La1 Rh2 (space group #227), rhodium hopping between interstitial positions, path: the easiest | ML-r2SCAN on a learned potential's paths | activation barrier for hopping 0.57 eV
germanium selenide (space group #62), selenium diffusion via vacancies, ion charge: -2, path: the easiest | ML-r2SCAN+rVV10 on a learned potential's paths | activation barrier for hopping 0.72 eV